Estimated by a model fitted to DFT

ML-estimated r²SCAN+rVV10 predicts that a film of PtTe(0001) on GeSe(100) (remark: this method failed a lab check: work of separation) has a work of separation of 0.42 J/m².
ML-estimated r²SCAN+rVV10 predicts that an Au(111) coating on CeO2(111) (remark: this method failed a lab check: a work of adhesion's change between two substrates) has a work of separation of 0.67 J/m².
ML-estimated r²SCAN+rVV10 gives a film of YMg(100) on NaCl(100) (remark: this method failed a lab check: work of separation) a work of separation of 0.7 J/m².
ML-estimated r²SCAN+rVV10 gives a film of Al(100) on TiAl(110) a work of separation of 3.44 J/m².
ML-estimated r²SCAN+rVV10 gives Pm-3m TmAu(110) on Ia-3d Y3Al5O12(110) (remark: this method failed a lab check: work of separation) a work of separation of 2.17 J/m².
ML-estimated r²SCAN+rVV10 gives a film of LuRh2(100) on Hf3Ge(100) a work of separation of 4.72 J/m².
ML-estimated r²SCAN+rVV10 predicts that a film of PrPt2(111) on NbSe2(0001) has a work of separation of 1.78 J/m².
ML-estimated r²SCAN+rVV10 predicts that a film of LaOS(110) on Mg2SiO4(100) has a work of separation of 1.36 J/m².
ML-estimated r²SCAN+rVV10 predicts that a film of Cu(110) on NdPt2(110) has a work of separation of 3.22 J/m².
ML-estimated r²SCAN+rVV10 gives a film of IrGe(001) on MoP(10-10) a work of separation of 2.24 J/m².
ML-estimated r²SCAN+rVV10 predicts that a film of Ti2O(10-10) on SrZnO2(001) (remark: this method failed a lab check: work of separation) has a work of separation of 3.96 J/m².
ML-estimated r²SCAN+rVV10 predicts that a film of TaN(11-20) (P-62m) on RbYS2(10-14) (remark: this method failed a lab check: work of separation) has a work of separation of 0.78 J/m².
ML-estimated r²SCAN+rVV10 predicts that Im-3m Ta(110) on Pmmn RuB2(110) has a work of separation of 5.44 J/m².
ML-estimated r²SCAN+rVV10 gives a film of Hf(10-11) on Ta5B6(010) a work of separation of 5.37 J/m².
ML-estimated r²SCAN+rVV10 predicts that an Al(001) coating on LaGaO3(100) (remark: this method failed a lab check: a work of adhesion's change between two substrates) has a work of separation of 1.57 J/m².
ML-estimated r²SCAN+rVV10 gives a film of LaCd(100) on Mo2N(001) a work of separation of 2.5 J/m².
ML-estimated r²SCAN+rVV10 gives a film of Hf2Si(101) on HoTl(110) a work of separation of 2.57 J/m².
ML-estimated r²SCAN+rVV10 predicts that a film of NiSb(10-10) on PdHg(101) has a work of separation of 1.57 J/m².
ML-estimated r²SCAN+rVV10 predicts that a film of Hf3Al3C5(0001) on AlP(111)A (remark: this method failed a lab check: work of separation) has a work of separation of 1.66 J/m².
ML-estimated r²SCAN+rVV10 predicts that a Cu(001) coating on C-terminated Ti3AlC(111) (remark: this method has passed no lab check, and failed one on pairs that react) has a work of separation of 3.48 J/m².
ML-estimated r²SCAN+rVV10 predicts that a film of LaRh(010) on monoclinic Al2O3(100) (remark: this method failed a lab check: work of separation) has a work of separation of 0.65 J/m².
ML-estimated r²SCAN+rVV10 gives a film of NbC(100) on Co2FeAl(110) a work of separation of 2.84 J/m².
ML-estimated r²SCAN+rVV10 predicts that a film of YF3(010) on BiSe2(100) has a work of separation of 0.22 J/m².
ML-estimated r²SCAN+rVV10 predicts that a film of NbAu2(11-20) on PaIr3(100) has a work of separation of 4.26 J/m².